formula  symmetry  functional  compression modulus [GPa]
LaCa2Al  P4/mmm  ML-DFT (r2SCAN)  29